Within ML-r²SCAN, Rh2P on a 3C-SiC(100) substrate is found to have an interface energy of 1.32 J/m². Ca5Ag3 on a c-BN(001) substrate was studied in ML-r²SCAN, where its interface energy equals 3.14 J/m². ScNi on F-terminated diamond(001) was studied in ML-r²SCAN, where its interface energy equals -2.77 J/m². Within ML-r²SCAN, RhSn2 on a Ga2AsSb(110) substrate is found to have an interface energy of 0.66 J/m².